ML-HSE06 + spin-orbit coupling predicts that Ge0.9375As0.0625/Ge on a (001) GaAs substrate has a predicted E_g(As0.0625Ge0.9375) of 0.71 eV.
ML-HSE06 + spin-orbit coupling gives In0.125Al0.8125Ga0.0625As0.0625P0.9375/Ga0.6875In0.3125As on a (001) AlP0.9375Sb0.0625 substrate a predicted E_g(In0.125Al0.8125Ga0.0625As0.0625P0.9375) of 2.15 eV.